Surrogate-model predictions

At the estimated r2SCAN+rVV10 level, a film of hexagonal Pt$_2$Si$_3$ (0001) on CsCl-type LiTl (110) shows an ideal work of separation (W$_{sep}$) of 1.9 J/m².
According to estimated r2SCAN+rVV10, Pm-3m YAg(110) on Pm-3m SrTl(110) has an ideal work of separation (W$_{sep}$) of 1.5 J/m².
At the estimated r2SCAN+rVV10 level, a film of fcc Ag (100) on monoclinic Ag$_2$SiS$_3$ (001) (remark: this method failed a lab check: work of separation) shows an ideal work of separation (W$_{sep}$) of 0.9 J/m².
At the estimated r2SCAN+rVV10 level, a film of hexagonal Mo$_2$GaC (0001) on α-B$_6$O (10$\bar{1}$1) (remark: this method failed a lab check: work of separation) shows an ideal work of separation (W$_{sep}$) of 4.2 J/m².
At the estimated r2SCAN+rVV10 level, a film of hexagonal Mg (0001) on monoclinic CaGa$_4$O$_7$ (100) (remark: this method failed a lab check: work of separation) shows an ideal work of separation (W$_{sep}$) of 1.8 J/m².
At the estimated r2SCAN+rVV10 level, a film of rhombohedral YI$_3$ (0001) on β-FeSi$_2$ (110) shows an ideal work of separation (W$_{sep}$) of 0.4 J/m².
At the estimated r2SCAN+rVV10 level, a film of orthorhombic Cu$_3$Sn (001) on tetragonal SnO (001) (remark: this method failed a lab check: work of separation) shows an ideal work of separation (W$_{sep}$) of 0.4 J/m².
At the estimated r2SCAN+rVV10 level, a film of hexagonal Tm (0001) on hexagonal TaSi$_2$ (10$\bar{1}$0) shows an ideal work of separation (W$_{sep}$) of 3.6 J/m².
At the estimated r2SCAN+rVV10 level, a film of fcc Pt (111) on orthorhombic BeSiN$_2$ (010) (remark: this method failed a lab check: work of separation) shows an ideal work of separation (W$_{sep}$) of 2.6 J/m².
According to estimated r2SCAN+rVV10, I41/amd Sn(100) on P-4m2 InGaAs2(100) [zincblende (110)] (remark: this method failed a lab check: work of separation) has an ideal work of separation (W$_{sep}$) of 0.8 J/m².
At the estimated r2SCAN+rVV10 level, P-3m1 CaMg2Bi2(0001) on P63/mmc Sc2O2S(0001) shows an ideal work of separation (W$_{sep}$) of 0.7 J/m².
According to estimated r2SCAN+rVV10, a film of tetragonal FePt (001) on trigonal Ag$_2$F (10$\bar{1}$0) has an ideal work of separation (W$_{sep}$) of 2.3 J/m².